Rough figures, taken from calculations and perturbed at random

[approximate hybrid DFT (HSE06)] monoclinic HfO2 (space group P21/c, no. 14), pair made of substitutional nitrogen on the oxygen site and substitutional titanium on the hafnium site: (2−/3−) level's depth below the conduction band minimum = 0 eV